Q: What does ML-r2SCAN+U shifted to the HSE06 gap give for Sr2LaFe2AlO7 (space group Ima2)?
A: The optical birefringence at 589 nm is 0.06.

Task: estimate the ML-r2SCAN+rVV10 with HSE06 band edges result for cubic Ba3SnO (100) on an anti-bixbyite Mg3P2 (110) substrate (remark: this method failed a lab check).
Answer: barrier height ΦBp 1.9 eV